Learned estimates of DFT results for real and hypothetical materials (not simulated directly).

When Ca5Si3 on InGaP2(110) is calculated with ML-r²SCAN with HSE06 band edges (remark: this method failed a lab check), the Schottky barrier height for electrons is 0.79 eV.

When the InGaP2(001)–Sc3RuC4 interface is calculated with ML-r²SCAN with HSE06 band edges (remark: this method failed a lab check), the Schottky barrier height for electrons is 0.56 eV.

We ran ML-r²SCAN with HSE06 band edges on the Si(100)–ErH2 interface, with segregated N (remark: this method failed a lab check; 4f levels left out) and found that its Schottky barrier height for electrons is 0.15 eV.

We ran ML-r²SCAN with HSE06 band edges on the c-BN(110)–Ta2Ni interface (remark: this method failed a lab check) and found that its Schottky barrier height for electrons is 3.07 eV.

When the GaN(10-10)–Ti5Si3 interface is calculated with ML-r²SCAN with HSE06 band edges (remark: this method failed a lab check), the Schottky barrier height for electrons is 0.72 eV.

When the Si(100)–Hf5Ga3 interface is calculated with ML-r²SCAN with HSE06 band edges (remark: this method failed a lab check), the Schottky barrier height for electrons is 0.28 eV.

When the Si(111)–VZn3 interface is calculated with ML-r²SCAN with HSE06 band edges (remark: this method failed a lab check), the Schottky barrier height for electrons is 0.52 eV.

When the InGaP2(110)–LaSe interface is calculated with ML-r²SCAN with HSE06 band edges (remark: this method failed a lab check), the Schottky barrier height for electrons is 0.89 eV.

We ran ML-r²SCAN with HSE06 band edges on the AlGaAs2(110)–TaPd2 interface (remark: this method failed a lab check) and found that its Schottky barrier height for electrons is 0.87 eV.

We ran ML-r²SCAN with HSE06 band edges on the 3C-SiC(100)–Ca2In interface (remark: this method failed a lab check) and found that its Schottky barrier height for electrons is 0.48 eV.

We ran ML-r²SCAN with HSE06 band edges on the CdS(000-1)–NiAl interface (remark: this method failed a lab check) and found that its Schottky barrier height for electrons is 0.29 eV.

When the N-terminated diamond(111)–Sc2Pt interface is calculated with ML-r²SCAN with HSE06 band edges (remark: this method failed a lab check), the Schottky barrier height for electrons is 1.77 eV.